A fitted model's guesses (not simulated directly).

Q: What does ML-r2SCAN+rVV10 with HSE06 band edges give for a Ta(111) contact to ML Bi₂Se₃ (remark: this method failed a lab check)?
A: The electron injection barrier is -0.4 eV.

Q: What does ML-r²SCAN give for Be3Ga4Ag6Sn3Se22 (P1)?
A: The static dielectric constant ε0 is 12.

Task: estimate the ML-HSE06, on the structure from r2SCAN+U result for LaBi4Y5O15 (P-1).
Answer: optical dielectric constant 4.3

Q: What does ML-r2SCAN and r2SCAN+rVV10 give for orthorhombic Ca₉Hf₂Th₄Te₁₄S₇ (Pca2₁)?
A: The static dielectric constant ε0 is 17.

Q: What does ML-r²SCAN give for orthorhombic Tm₂Nb₃AsS₄(113) (Cmce)?
A: The specific surface energy is 1.2 J m-2.

Q: What does ML-r2SCAN+rVV10 give for monolayer MoSi2N4 on Ir(110)?
A: The work per unit area to rigidly separate the interface is 0.8 J m-2.

Q: What does ML-r2SCAN, quasi-harmonic to first order give for LaNi5 (P6/mmm)?
A: The r²SCAN orientation-averaged coefficient of linear thermal expansion at room temperature is 11 10⁻⁶/K.

Q: What does ML-r2SCAN+rVV10 give for amorphous Nb95Sr5 oxide (remark: a learned potential made the glass)?
A: The formation energy is -2.9 eV/atom.